formula & space group & case & theory & remark & result \\
\hline
Mn & Fm-3m & dilute Mg solute & ML-r2SCAN & - & heat of solution from its element 0.35 eV \\
Ca2ZnSb2 & Ibam, No. 72 & v_Zn defect & ML-r2SCAN+rVV10 with HSE06 band edges & further charges may be stable & transition level above valence band (0/-1) 0.00 eV \\
LaSrIn4 & Immm & - & ML-r2SCAN & - & formation energy -0.62 eV per atom \\
Hf3AlN(001) (Cmcm) grown on NaH(100) (Fm-3m), fit 2 & - & - & ML-r2SCAN+rVV10 & this method failed a lab check & work of separation 0.85 J/m² \\
SrV2SbO8 & C2/m, No. 12 & - & ML-r2SCAN & - & shear modulus 28.6 GPa \\
Sb & R-3m, No. 166 & dilute Ca impurity & ML-r2SCAN+rVV10 & - & heat of solution from its element -1.09 eV \\
film of MoS2(0001) (P63/mmc) on Ag2GeO3(001) (P212121) & - & - & ML-r2SCAN+rVV10 with HSE06 band edges & - & valence offset (film less substrate) 0.19 eV \\
AgZnPS4 & I-4 & (100) surface & ML-r2SCAN & - & surface energy 0.33 J/m² \\
NbIrK4 (2L) & - & - & ML-r2SCAN+rVV10 & this method failed a lab check & work of separation 0.294 J/m² \\
Cs4NbBr5O2 & P2/c, No. 13 & - & ML-HSE06 & - & predicted band gap 3.89 eV \\
film of NaYS2(0001) (R-3m) on AlSb(110) (F-43m) & - & - & ML-r2SCAN+rVV10 with HSE06 band edges & - & valence offset (film less substrate) 0.16 eV \\
SiB2CS2 & P3m1, No. 156 & - & ML-r2SCAN and r2SCAN+rVV10 & - & static dielectric constant 7.4 \\
In0.1875Ga0.8125As/In0.1875Al0.8125As0.9375Sb0.0625 on In0.25Al0.75As(001) & - & - & ML-HSE06 + SOC & this method failed a lab check & electron barrier from the first layer into the second 0.61 eV \\
Hf3SnO8 & Immm, No. 71 & pair of Sn_Hf and Hf_Sn antisite defects, charge: 0 & ML-r2SCAN & - & energy to exchange two nearby atoms -0.09 eV \\
ZnH23C22N17 & C2/m & - & ML-r2SCAN+rVV10 & - & shear modulus 6.1 GPa \\
Hg0.25Mg0.75Se/Zn0.9375Mg0.0625Se0.1875Te0.8125 on GaSb(001) & - & - & ML-HSE06 + SOC & this method failed a lab check & hole barrier from the first layer into the second -0.99 eV \\
Fm-3m LaTe(100) on Pnma PtGe(001), fit 2 & - & - & ML-r2SCAN+rVV10 & this method failed a lab check & work of separation 1.67 J/m² \\
Ag2BeGeO4 & Pc & - & ML-r2SCAN & - & formation energy -1.48 eV per atom \\
AgMg2GaTe4 & I-4 & (132) surface & ML-r2SCAN & - & surface energy 0.39 J/m² \\
Sr7Tc9O27 & P-31m, No. 162 & - & ML-PBE0 & - & predicted band gap 1.25 eV \\
CaRh2Ge2 & I4/mmm, No. 139 & - & ML-r2SCAN & - & plasma frequency 4.25 eV \\
MoNi4/InGaP2(001) & - & - & ML-r2SCAN & - & interface energy -0.05 J/m² \\
Hf2Pt15W3 & P4332, No. 212 & - & ML-r2SCAN & - & resistivity at 300 K 59 μΩ cm \\
LaVO4 & I41/amd, No. 141 & absolute temperature 300 K & ML-r2SCAN & - & isotopically pure lattice thermal conductivity 7.7 W/(m K) \\